{"formula": "PaBa₂KO₅", "sg": "Immm", "case": "(112) face", "xc": "ML-RPBE", "Ead of H using RPBE [eV]": 0.19}
{"formula": "Nb₂Bi₄O₁₁", "sg": "P1̄", "xc": "ML-r2SCAN", "average lattice thermal conductivity κL at room temperature without isotope scattering (Boltzmann transport equation, r2SCAN) [W m-1 K-1]": 1.29}
{"formula": "Sn₄PdRh₃", "sg": "Pm", "xc": "ML-r2SCAN", "estimated energy gap [eV]": 0.00}
{"formula": "Rh₃Fe₈Zn₁₄Al₃", "sg": "P4₂/mnm", "xc": "ML-r2SCAN", "estimated energy gap [eV]": 0.00}
{"formula": "RuO₂/diamond(111) interface", "xc": "ML-r2SCAN", "interface energy E_int [J/m²]": 2.40}
{"formula": "interface of Hg₀.₁₈₇₅Zn₀.₈₁₂₅S₀.₉₃₇₅Se₀.₀₆₂₅ with Zn₀.₆₈₇₅Cd₀.₃₁₂₅S₀.₃₇₅Se₀.₆₂₅, (110) orientation, at the in-plane lattice constant of InAs", "xc": "ML-HSE06 + spin-orbit coupling", "remark": "this method failed a lab check", "valence band offset Ev(Hg₀.₁₈₇₅Zn₀.₈₁₂₅S₀.₉₃₇₅Se₀.₀₆₂₅) − Ev(Zn₀.₆₈₇₅Cd₀.₃₁₂₅S₀.₃₇₅Se₀.₆₂₅) [eV]": 0.02}
{"formula": "a-SiO₂/a-HfO₂ interface with B–Po oxide interlayer (cation ratio 75:25)", "xc": "ML-r2SCAN", "remark": "a learned potential made the glass; this method failed a lab check; the HfO2 is largely crystalline", "ΔVth [V]": -0.756}
{"formula": "Ni₈Zr₄GeSi₃", "sg": "R3̄m", "xc": "ML-HSE06", "estimated energy gap [eV]": 0.00}
{"formula": "Sr3PbTe4", "sg": "P-1", "xc": "ML-r²SCAN+rVV10", "estimated energy gap [eV]": 2.19}
{"formula": "amorphous 41.2HfO2–41.2SiO2–17.6Al2O3 (mol%)", "xc": "ML-r2SCAN", "remark": "a learned potential made the glass", "low-frequency dielectric constant": 9.4}
{"formula": "PdGa2", "sg": "Fm-3m", "case": "(110) surface", "xc": "an ML model of the study of adsorption in HSE06 (starting from r²SCAN+rVV10's structures)", "adsorption energy E_ads of CO calculated with the HSE06 hybrid functional [eV]": -0.60}
{"formula": "RhNiMg₄", "sg": "P6₂22", "xc": "ML-HSE06", "estimated energy gap [eV]": 0.00}
{"formula": "IrNi₃NbZr", "sg": "P6̄m2", "xc": "ML-r2SCAN", "elastic shear modulus [GPa]": 89}
{"formula": "ThBiO", "sg": "P4/nmm", "case": "neutral O vacancy, O-rich conditions", "xc": "ML-r2SCAN", "E_form [eV]": 6.29}
{"formula": "LiEr6S8", "sg": "Fm-3m", "xc": "ML-r²SCAN+rVV10", "remark": "4f levels left out", "estimated energy gap [eV]": 0.00}
{"formula": "InRhU", "sg": "P6̄2m", "case": "(112̄1) face", "xc": "ML-r2SCAN", "DFT-r2SCAN CH₃ adsorption energy [eV]": 0.34}
{"formula": "InC", "sg": "Pcc2", "case": "C_In–In_C double antisite, charge: 0", "xc": "ML-r2SCAN", "formation energy of a pair of neighbouring anti-site defects [eV]": 5.11}
{"formula": "amorphous Si83Li17 oxynitride with 59% N", "xc": "ML-r²SCAN+rVV10", "remark": "a learned potential made the glass", "ΔE_form [eV/atom]": -1.76}
{"formula": "Sr₂SiSe₂S₂", "sg": "P2₁/m", "case": "V_Si migration, ion charge: 1, path: the easiest", "xc": "ML-HSE06 on a learned potential's paths", "migration barrier Em [eV]": 1.17}
{"formula": "Hf7Fe6Si6H8", "sg": "I4/mmm", "xc": "ML-r2SCAN", "elastic shear modulus [GPa]": 95}
{"formula": "LaZnSiSb", "sg": "P1", "xc": "ML-r²SCAN+rVV10", "plasma frequency ωp [eV]": 2.01}
{"formula": "(Y₂O₃)₀.₂₉₇(SiO₂)₀.₅₅₁(Ta₂O₅)₀.₁₅₂ glass", "xc": "ML-r2SCAN", "remark": "a learned potential made the glass", "energy of formation per atom [eV/atom]": -3.29}
{"formula": "PtCa₆Te₂", "sg": "P6̄2m", "xc": "ML-r²SCAN+rVV10", "elastic shear modulus [GPa]": 21.5}
{"formula": "P4₂/mnm TaO₂(100)/Fm3̄m PbS(110) stack", "xc": "ML-r²SCAN+rVV10", "remark": "this method failed a lab check", "work of interfacial separation [J/m²]": 0.73}